Neural-network predictions for materials that may not exist (not simulated directly).

Calculations on the (001) face of tetragonal Cs2AuF4 (P4/mmm) (from the bulk band edges) with ML-HSE06 yield an IP of 5.05 eV.
With ML-HSE06, we obtain for the (10-14) face of rhombohedral FeF3 (R-3c) (from the bulk band edges) an IP of 12.06 eV.
Calculations on the (116) surface of AcInTeSe (I-4m2) (from the bulk band edges) with ML-r²SCAN yield an IP of 3.73 eV.
Calculations on the (110) face of orthorhombic ZnInAl4As5Te (Pmn21) (from the bulk band edges) with ML-HSE06 yield an IP of 5.52 eV.
Calculations on the (01-2) surface of HfMg6TiO10 (P1) (from the bulk band edges) with ML-r²SCAN yield an IP of 6.16 eV.
With ML-HSE06, we obtain for the (010) face of monoclinic YPTe4·H2Te (C2/c) (from the bulk band edges) an IP of 5.42 eV.
Calculations on the (010) face of orthorhombic SrScO2Br (Cmcm) (from the bulk band edges) with ML-HSE06 yield an IP of 7.50 eV.
Calculations on the (121) face of orthorhombic InGeF5 (Immm) (from the bulk band edges) with ML-HSE06 yield an IP of 7.70 eV.
Calculations on the (001) face of orthorhombic Gd2Al4O9 (Pbam) (from the bulk band edges) with ML-HSE06 yield an IP of 7.22 eV.
With ML-r²SCAN, we obtain for the (10-1) surface of CaFeF6 (P-1) (from the bulk band edges) an IP of 8.84 eV.
Calculations on the (110) surface of Ba2NiGe2O7 (C2/c) (from the bulk band edges) with ML-HSE06 yield an IP of 6.80 eV.
Calculations on the (103) surface of CaMnBiF (P4/nmm) (from the bulk band edges) with ML-HSE06 yield an IP of 3.99 eV.
With ML-r²SCAN, we obtain for the (11-28) face of trigonal Ba2YSn2F11 (P32) (from the bulk band edges) an IP of 6.17 eV.
Calculations on the (101) face of tetragonal Fe2MoO6 (P-421m) (from the bulk band edges) with ML-r2SCAN+U yield an IP of 7.40 eV.
With ML-r²SCAN, we obtain for the (11-1) face of monoclinic K2PbO2 (C2/c) (from the bulk band edges) an IP of 3.26 eV.
With ML-HSE06, we obtain for the (10-1) surface of Sb2Te3 (P21/m) (from the bulk band edges) an IP of 4.68 eV.
Calculations on the (10-14) face of rhombohedral NaScS2 (R-3m) (from the bulk band edges) with ML-HSE06 yield an IP of 5.76 eV.
Calculations on the (001) surface of LiSmMo2O8 (P2/c) (from the bulk band edges) with ML-HSE06 (remark: 4f levels left out) yield an IP of 9.04 eV.
Calculations on the (011) face of monoclinic Ba5SiO4F6 (P21/c) (from the bulk band edges) with ML-r2SCAN+rVV10 yield an IP of 4.38 eV.
Calculations on the (010) face of orthorhombic Ba4InRuO8 (Cmmm) (from the bulk band edges) with ML-r²SCAN yield an IP of 3.37 eV.
Calculations on the (010) surface of Na12CaV7CdTeO24 (P21/m) (from the bulk band edges) with ML-HSE06 yield an IP of 3.97 eV.
Calculations on the (100) face of cubic Tb3Li3Sb4 (I-43d) (from the bulk band edges) with ML-HSE06 (remark: 4f levels left out) yield an IP of 3.77 eV.
Calculations on the (001) face of orthorhombic Rb6MgBeCl10 (I222) (from the bulk band edges) with ML-r2SCAN+rVV10 yield an IP of 5.97 eV.
With ML-r2SCAN+rVV10, we obtain for the (40-1) face of monoclinic TeSe2 (C2/m) (from the bulk band edges) an IP of 5.14 eV.